Machine-learning estimates, not calculations

crystal, space group, case, functional, "binding energy (n-type limit, E_F = E_c, positive = bound) [eV]"
polar orthorhombic HfO2, Pca2_1, arsenic on the hafnium site neighboring tungsten on the hafnium site (As_Hf–W_Hf), ML-predicted HSE06, -1.23